Surrogate-model predictions

ML-r²SCAN run on hexagonal lanthana, vanadium interstitial migration, +3 charge state finished: migration barrier = 1.58 eV
ML-estimated HSE06 run on monoclinic gallium(III) oxide, Mo_{Ga}-Cu_{i} (remark: shallow levels aren't counted) finished: transition level (4+/3+) above Ev = 1.34 eV
surrogate HSE06 run on cubic diamond (carbon), Au_{C}-S_{C} finished: E_bind (isolated defects minus complex) for p-type limit, EF = Ev = 1.19 eV
surrogate HSE06 run on bixbyite In2O3 [Ia-3], C on In's site next to Te on O's site finished: E_bind (isolated defects minus complex) for (C_{In}-Te_{O})^3+ formed from C_{In}^+ + Te_{O}^2+ = 1.64 eV